CuPd(110)–orthorhombic perovskite-type NaTaO3(010) interface by ML-r²SCAN+rVV10 (remark: this method failed a lab check) => interfacial work of separation 0.71 J/m2
Al3Sc(111) on Al2O3(0001) (corundum structure) by ML-r²SCAN+rVV10 (remark: this method failed a lab check) => interfacial work of separation 1.14 J/m2
Sc(0001)–lithium niobate-type LiTaO3(11−20) interface by ML-r²SCAN+rVV10 (remark: this method failed a lab check) => interfacial work of separation 2.84 J/m2
Pd(001)–berlinite-type AlPO4(10−12) interface by ML-r²SCAN+rVV10 (remark: this method failed a lab check) => interfacial work of separation 0.71 J/m2
CuPd(110)–aluminium diboride-type ScB2(10−11) interface by ML-r²SCAN+rVV10 (remark: this method failed a lab check) => interfacial work of separation 3.53 J/m2
Ta(110) on Zr-ended ZrB2(0001) (aluminium diboride structure) by ML-r²SCAN+rVV10 (remark: this method failed a lab check) => interfacial work of separation 4.55 J/m2
TiAl(101) on WSi2(101) (molybdenum disilicide structure) by ML-r²SCAN+rVV10 (remark: this method failed a lab check) => interfacial work of separation 3.60 J/m2
Ta(110)–K-terminated cubic perovskite-type KMgF3(001) interface by ML-r²SCAN+rVV10 (remark: this method failed a lab check) => interfacial work of separation 0.35 J/m2
Al(111)–Ta-terminated CuAl2-type Ta2B(001) interface by ML-r²SCAN+rVV10 (remark: this method failed a lab check) => interfacial work of separation 3.84 J/m2
Cr(110)–rock salt-type NaCl(110) interface by ML-r²SCAN+rVV10 (remark: this method failed a lab check) => interfacial work of separation 0.74 J/m2
AgMg(110) on Co-ended CoSi(111) (FeSi structure) by ML-r²SCAN+rVV10 (remark: this method failed a lab check) => interfacial work of separation 2.38 J/m2
RuAl(110)–VSi-terminated A15-type V3Si(001) interface by ML-r²SCAN+rVV10 (remark: this method failed a lab check) => interfacial work of separation 4.56 J/m2